Properties predicted by machine learning for real and hypothetical materials:

Sc10Al2Ge12Bi3Pd27 in P2/m, No. 10
functional: ML-DFT-r2SCAN
smallest principal value of unscreened ħω_p: 1.66 eV

Sr2Au5Mg in I4mm, No. 107
functional: ML-DFT-r2SCAN
smallest principal value of unscreened ħω_p: 3.91 eV

Mn2RhAl3 in P6_3/mmc, No. 194
functional: ML-DFT-r2SCAN
smallest principal value of unscreened ħω_p: 3.08 eV

La5TiAs6 in C2/m
functional: ML-DFT-r2SCAN
smallest principal value of unscreened ħω_p: 2.06 eV

UCoSb2 in P4/nmm
functional: ML-DFT-r2SCAN
smallest principal value of unscreened ħω_p: 1.57 eV

V6FeZr in Cmmm
functional: ML-DFT-r2SCAN
smallest principal value of unscreened ħω_p: 3.34 eV

Mn2RuTe6 in C2/m
functional: ML-DFT-r2SCAN
smallest principal value of unscreened ħω_p: 1.91 eV

Ta3Mn2Fe in P4/mmm, No. 123
functional: ML-DFT-r2SCAN
smallest principal value of unscreened ħω_p: 3.61 eV

Nb12Zn3Sn in Amm2
functional: ML-DFT-r2SCAN
smallest principal value of unscreened ħω_p: 2.81 eV

La3Rh4Sn4 in Immm, No. 71
functional: ML-DFT-r2SCAN
smallest principal value of unscreened ħω_p: 2.13 eV

Ti2NiPt in Cmmm, No. 65
functional: ML-DFT-r2SCAN
smallest principal value of unscreened ħω_p: 4.32 eV

Zr5GeGa3 in P6_3/mcm, No. 193
functional: ML-DFT-r2SCAN
smallest principal value of unscreened ħω_p: 2.05 eV

Sr3Pd2Sn3 in Cmcm, No. 63
functional: ML-DFT-r2SCAN
smallest principal value of unscreened ħω_p: 2.35 eV

ordered Ga0.5In0.5Au7 in C2/c, No. 15
functional: ML-DFT-r2SCAN
smallest principal value of unscreened ħω_p: 6.53 eV

GdRh2 in P63/mmc
functional: ML-DFT-r2SCAN
smallest principal value of unscreened ħω_p: 2.78 eV

LaEu4In3B8O24 in P-6m2, No. 187
functional: ML-DFT-r2SCAN
smallest principal value of unscreened ħω_p: 0.14 eV

NaEuOsH6 in P6_3/mmc, No. 194
functional: ML-DFT-r2SCAN
smallest principal value of unscreened ħω_p: 0.47 eV

Sn3SbAs2 in Fmm2, No. 42
functional: ML-r²SCAN+rVV10
smallest principal value of unscreened ħω_p: 3.64 eV

Sr5Sc5Ga3Ir4 in P4/mmm, No. 123
functional: ML-DFT-r2SCAN
smallest principal value of unscreened ħω_p: 1.27 eV

CoMnPtO6 in P-31c, No. 163
functional: ML-r²SCAN+U
smallest principal value of unscreened ħω_p: 1.41 eV

Pd3Ag2Al2 in Cmmm
functional: ML-DFT-r2SCAN
smallest principal value of unscreened ħω_p: 5.69 eV

MnCuZnP2 in Pm, No. 6
functional: ML-r²SCAN+rVV10
smallest principal value of unscreened ħω_p: 2.15 eV

Au7InBi2 in I4/mmm, No. 139
functional: ML-DFT-r2SCAN
smallest principal value of unscreened ħω_p: 5.19 eV

Au2Zn2Sn in I4/mmm
functional: ML-DFT-r2SCAN
smallest principal value of unscreened ħω_p: 6.01 eV